At the ML-DFT-r2SCAN level, TbCu2SnPt2Rh3 (space group P-4m2) shows a resistivity times mean free path along best axis of 13.3 ×10⁻¹⁶ Ω m².

According to ML-DFT-r2SCAN, BiPd8Te2 (space group Cm) has a resistivity times mean free path along best axis of 14.7 ×10⁻¹⁶ Ω m².